* SrCo<sub>2</sub>Sn<sub>2</sub> (I4/mmm): ML-r²SCAN interband ε2 (1.5 eV) 17.3
* LaYNi<sub>4</sub>Pt<sub>2</sub> (Cm): ML-r²SCAN interband ε2 (1.5 eV) 32.1
* Bi<sub>2</sub>Pd<sub>4</sub>GaSn (I4/mmm): ML-r²SCAN interband ε2 (1.5 eV) 28.2
* Ge<sub>2</sub>Ni<sub>3</sub>Sn (P6<sub>3</sub>/mmc): ML-r²SCAN interband ε2 (1.5 eV) 22.7
* BaSrCu<sub>2</sub>Sn<sub>2</sub> (P-6m2): ML-r²SCAN interband ε2 (1.5 eV) 17.9
* Ca<sub>2</sub>Pd<sub>6</sub>SnIr (C2/m): ML-r²SCAN interband ε2 (1.5 eV) 26.0
* Gd<sub>2</sub>SiCl (P6<sub>3</sub>/mmc): ML-r²SCAN interband ε2 (1.5 eV) 9.9
* Gd<sub>4</sub>GaC<sub>2</sub>F<sub>3</sub> (P-1): ML-r²SCAN interband ε2 (1.5 eV) 8.4
* MgIr<sub>8</sub>Al<sub>7</sub> (Pm-3m): ML-r²SCAN interband ε2 (1.5 eV) 16.7
* MgAl<sub>2</sub>As<sub>15</sub> (P4<sub>2</sub>mc): ML-r²SCAN interband ε2 (1.5 eV) 5.35
* AgInAsO<sub>5</sub> (I4/mmm): ML-r²SCAN interband ε2 (1.5 eV) 1.98
* CaHfNi<sub>2</sub>As<sub>2</sub> (P6<sub>3</sub>/mmc): ML-r²SCAN interband ε2 (1.5 eV) 13.5